ML-r2SCAN+rVV10 with HSE06 band edges gives ZnGa2O4(110) (Fd-3m) covered by SrV2O6(001) (Pnma) an E_v(SrV2O6) - E_v(ZnGa2O4) of -0.3 eV. ML-r2SCAN+rVV10 with HSE06 band edges gives ZnV2O6(201) (C2/m) covered by Li2S(110) (Fm-3m) an E_v(Li2S) - E_v(ZnV2O6) of 1.9 eV. ML-r2SCAN+rVV10 with HSE06 band edges predicts that SnSb2Te4(0001) (R-3m) covered by Al6Ge5(10-11) (R-3c), coincidence cell 2 has an E_v(Al6Ge5) - E_v(SnSb2Te4) of 0.1 eV. ML-r2SCAN+rVV10 with HSE06 band edges gives BiCuS2(001) (Pnma) covered by Sm2O2Se(01-11) (P-3m1) (remark: 4f levels left out) an E_v(Sm2O2Se) - E_v(BiCuS2) of 0.3 eV. ML-r2SCAN+rVV10 with HSE06 band edges predicts that Fm-3m NaBr(100) on P21 Te2O5(100) has an E_v(NaBr) - E_v(Te2O5) of 1.7 eV. ML-r2SCAN+rVV10 with HSE06 band edges predicts that Ag2BaGeS4(001) (I-42m) covered by ZnSb2O6(100) (P42/mnm) has an E_v(ZnSb2O6) - E_v(Ag2BaGeS4) of -2.8 eV. ML-r2SCAN+rVV10 with HSE06 band edges gives CuCrO2(1-102) (R-3m) covered by ZrO2(111) (Fm-3m) an E_v(ZrO2) - E_v(CuCrO2) of -2.1 eV. ML-r2SCAN+rVV10 with HSE06 band edges predicts that P-3m1 La2O3(01-11) on I-42d AgGaS2(110) has an E_v(La2O3) - E_v(AgGaS2) of -1.3 eV. ML-r2SCAN+rVV10 with HSE06 band edges gives Ga2AsP(100) (P-4m2) [zincblende (110)] covered by SrHfO3(010) (Pnma) an E_v(SrHfO3) - E_v(Ga2AsP) of -2.9 eV. ML-r2SCAN+rVV10 with HSE06 band edges predicts that ZnS(10-10) (P63mc) [4H polytype] covered by SrZn2As2(0001) (P-3m1) has an E_v(SrZn2As2) - E_v(ZnS) of 1.5 eV. ML-r2SCAN+rVV10 with HSE06 band edges gives SiO2(001) (I-42d) covered by BiTaO4(010) (Pnna) an E_v(BiTaO4) - E_v(SiO2) of 2.2 eV. ML-r2SCAN+rVV10 with HSE06 band edges gives Mg3Nb6O11(0001) (P-3m1) covered by Ge2Sb2Te5(0001) (P-3m1) an E_v(Ge2Sb2Te5) - E_v(Mg3Nb6O11) of 0.1 eV. ML-r2SCAN+rVV10 with HSE06 band edges predicts that AlF3(11-20) (R-3c) covered by BaZrO3(100) (Pm-3m) has an E_v(BaZrO3) - E_v(AlF3) of 5.1 eV. ML-r2SCAN+rVV10 with HSE06 band edges predicts that GaN(110) (F-43m) covered by AlInAs2(100) (P-4m2) [zincblende (110)] has an E_v(AlInAs2) - E_v(GaN) of 1.6 eV. ML-r2SCAN+rVV10 with HSE06 band edges predicts that CaPtO3(010) (Cmcm) covered by BaSiO3(001) (P212121) has an E_v(BaSiO3) - E_v(CaPtO3) of -1.7 eV. ML-r2SCAN+rVV10 with HSE06 band edges predicts that Ge(110) (Fd-3m) covered by Bi4Si3O12(110) (I-43d) has an E_v(Bi4Si3O12) - E_v(Ge) of -3.0 eV. ML-r2SCAN+rVV10 with HSE06 band edges gives Ba3P2O8(0001) (R-3m) covered by CoAl2O4(111) (Fd-3m) an E_v(CoAl2O4) - E_v(Ba3P2O8) of 1.2 eV. ML-r2SCAN+rVV10 with HSE06 band edges predicts that P4/nmm NdOCl(001) on P21/c ZrO2(11-1) (remark: 4f levels left out) has an E_v(NdOCl) - E_v(ZrO2) of -0.2 eV. ML-r2SCAN+rVV10 with HSE06 band edges predicts that InTaO4(110) (P2/c) covered by CaPdF6(01-12) (R-3) has an E_v(CaPdF6) - E_v(InTaO4) of -1.9 eV. ML-r2SCAN+rVV10 with HSE06 band edges predicts that Pnma SrV2O6(100) on C2/c BiVO4(110) has an E_v(SrV2O6) - E_v(BiVO4) of -2.9 eV. ML-r2SCAN+rVV10 with HSE06 band edges predicts that WS2(0001) (P63/mmc) covered by CaPdF6(11-20) (R-3), coincidence cell 2 has an E_v(CaPdF6) - E_v(WS2) of -3.7 eV. ML-r2SCAN+rVV10 with HSE06 band edges gives P-4m2 InGaSb2(100) [zincblende (110)] on P-3m1 CaZn2P2(0001) an E_v(InGaSb2) - E_v(CaZn2P2) of 0.2 eV. ML-r2SCAN+rVV10 with HSE06 band edges gives Bi2MgO6(110) (P42/mnm) covered by CdSe(110) (F-43m) an E_v(CdSe) - E_v(Bi2MgO6) of 1.3 eV. ML-r2SCAN+rVV10 with HSE06 band edges predicts that Fm-3m BaTe(100) on I-42d MgSiAs2(001) has an E_v(BaTe) - E_v(MgSiAs2) of -0.4 eV. ML-r2SCAN+rVV10 with HSE06 band edges gives BiCuS2(001) (Pnma) covered by SiO2(001) (P41212) an E_v(SiO2) - E_v(BiCuS2) of -3.2 eV. ML-r2SCAN+rVV10 with HSE06 band edges predicts that Cu2HgSiTe4(110) (I-42m) covered by Cu2MgSiS4(010) (Pmn21) has an E_v(Cu2MgSiS4) - E_v(Cu2HgSiTe4) of -0.9 eV. ML-r2SCAN+rVV10 with HSE06 band edges predicts that BaMg2Bi2(10-11) (P-3m1) covered by LaGaO3(100) (Pnma) has an E_v(LaGaO3) - E_v(BaMg2Bi2) of -4.3 eV. ML-r2SCAN+rVV10 with HSE06 band edges gives Pm-3m Na3OCl(100) on Fm-3m MnSe(100) an E_v(Na3OCl) - E_v(MnSe) of -2.6 eV. ML-r2SCAN+rVV10 with HSE06 band edges gives MgAl2O4(110) (Fd-3m) covered by KYS2(10-14) (R-3m), coincidence cell 2 an E_v(KYS2) - E_v(MgAl2O4) of 2.2 eV. ML-r2SCAN+rVV10 with HSE06 band edges gives Al2O3(100) (C2/m) covered by AgCuS(010) (Cmcm) an E_v(AgCuS) - E_v(Al2O3) of 1.7 eV. ML-r2SCAN+rVV10 with HSE06 band edges predicts that TiO2(100) (P42/mnm) covered by SiSe2(110) (Ibam) has an E_v(SiSe2) - E_v(TiO2) of 1.9 eV. ML-r2SCAN+rVV10 with HSE06 band edges predicts that SnO2(100) (P42/mnm) covered by Te4O9(0001) (R-3) has an E_v(Te4O9) - E_v(SnO2) of 1.2 eV.